Machine-learning estimates, not calculations

Calculations on the complex formed by a molybdenum atom occupying a zinc lattice site and a lithium atom occupying a zinc lattice site in ZnSe (zinc monoselenide) with surrogate HSE yield an E_b for Li_Zn^- + Mo_Zn^2+ -> (Li_Zn-Mo_Zn)^+ (> 0 is attractive) of 0.75 eV. With ML-HSE, we obtain for the complex formed by palladium at a substitutional site and beryllium at a substitutional site in Si (elemental silicon) an E_b for neutral defects (> 0 is attractive) of 2.36 eV. Calculations on Sc on Si's site next to interstitial O in beta-Si3N4 [P63/m] with ML-HSE yield an E_b for neutral defects (> 0 is attractive) of 1.13 eV. With estimated r²SCAN, we obtain for the silicon–vacancy pair moving on the cadmium sublattice in CdTe (cadmium(II) telluride) (net charge 0) a migration barrier of 1.72 eV. Calculations on a vacancy of Al next to interstitial K in wurtzite AlN [P63mc] with ML-HSE (remark: shallow levels aren't counted) yield a (+/0) defect level above the top of the valence band of 1.18 eV. Calculations on the complex formed by a copper atom occupying a lanthanum lattice site and a calcium atom occupying a lanthanum lattice site in hexagonal lanthanum sesquioxide [P-3m1, trigonal] with ML-estimated HSE yield an E_b for Ca_La^- + Cu_La^- -> (Ca_La-Cu_La)^2- (> 0 is attractive) of 0.09 eV. With surrogate HSE, we obtain for the complex formed by an antimony atom occupying a carbon lattice site and a chlorine atom occupying a carbon lattice site in 4H-carborundum [P63mc, hexagonal] an E_b for neutral defects (> 0 is attractive) of 0.73 eV. Calculations on Ag_i diffusion in cubic C (carbon) [Fd-3m, cubic] (diamond-cubic, net charge 0) with surrogate r²SCAN yield a migration barrier of 1.86 eV. Calculations on the complex formed by cobalt at an interstitial site and an aluminum atom occupying a tungsten lattice site in 2H-tungsten(IV) selenide with surrogate HSE yield an E_b for Al_W^- + Co_i^+ -> (Al_W-Co_i)^0 (> 0 is attractive) of 0.73 eV. With surrogate r²SCAN, we obtain for vanadium migration by the interstitial mechanism in SiGe [F-43m] (ordered zinc-blende, charge -1) a migration barrier of 1.22 eV. Calculations on the complex formed by a tellurium atom occupying an oxygen lattice site and a tin atom occupying an aluminum lattice site in corundum (aluminum(III) oxide) with surrogate HSE (remark: shallow levels aren't counted) yield a (5+/4+) defect level above the top of the valence band of 0.08 eV. With estimated HSE, we obtain for the complex formed by a vacant oxygen site and antisite oxygen on the germanium sublattice in rutile germanium(IV) oxide [P42/mnm, tetragonal] an E_b for O_Ge^+ + Va_O^2+ -> (O_Ge-Va_O)^3+ (> 0 is attractive) of 0.9 eV. Calculations on the nickel–vacancy pair moving on the calcium sublattice in cubic CaF2 (calcium difluoride) [Fm-3m, cubic] (fluorite-type, doubly negative) with estimated r²SCAN yield a migration barrier of 1.92 eV. With estimated HSE, we obtain for Ti on Zr's site next to Zn on Hf's site in HfZrO4 [Pc] (an ordered alloy) (remark: shallow levels aren't counted) a (−/2−) defect level above the top of the valence band of 1.21 eV. With ML-estimated HSE, we obtain for the complex formed by hydrogen at an interstitial site and a tin atom occupying a titanium lattice site in anatase titanium(IV) oxide an E_b for Sn_Ti^0 + H_i^+ -> (Sn_Ti-H_i)^+ (> 0 is attractive) of 0.01 eV. Calculations on Na on Zr's site next to Sr on Zr's site in monoclinic ZrO2 [P21/c] with ML-estimated HSE (remark: shallow levels aren't counted) yield a (−/3−) defect level above the top of the valence band of 1.61 eV. Calculations on Li on Zn's site next to Si on O's site in wurtzite ZnO [P63mc] with ML-estimated HSE (remark: shallow levels aren't counted) yield a (0/−) defect level above the top of the valence band of 2.04 eV. With surrogate HSE, we obtain for the complex formed by a zirconium atom occupying a hafnium lattice site and a tellurium atom occupying an oxygen lattice site in m-hafnium(IV) oxide an E_b for neutral defects (> 0 is attractive) of 0.16 eV. Calculations on the complex formed by lithium at an interstitial site and hydrogen at an interstitial site in GaN (gallium mononitride) with ML-estimated HSE yield an E_b for H_i^+ + Li_i^+ -> (H_i-Li_i)^2+ (> 0 is attractive) of -0.23 eV. With ML-predicted HSE, we obtain for the complex formed by a germanium atom occupying a silicon lattice site and a calcium atom occupying a silicon lattice site in low quartz (silicon(IV) oxide) an E_b for Ca_Si^+ + Ge_Si^0 -> (Ca_Si-Ge_Si)^+ (> 0 is attractive) of 0.39 eV. With ML-estimated HSE, we obtain for the complex formed by nickel at an interstitial site and a chlorine atom occupying an oxygen lattice site in β-gallium sesquioxide (remark: shallow levels aren't counted) a (2+/+) defect level above the top of the valence band of 2.81 eV. With ML-predicted HSE, we obtain for interstitial H next to interstitial vanadium (V, which isn't a vacancy) in rutile SnO2 [P42/mnm] (remark: shallow levels aren't counted) a (4+/3+) defect level above the top of the valence band of 1.62 eV. With surrogate HSE, we obtain for Li on In's site next to Lu on Ga's site in CuAu-I ordered InGaAs2 [P-4m2] (an ordered alloy) an E_b for p-type limit, E_F = E_v (> 0 is attractive) of 0.28 eV. Calculations on Sb_i diffusion in Ge (germanium) (triply positive) with ML-HSE yield a migration barrier of 1.43 eV.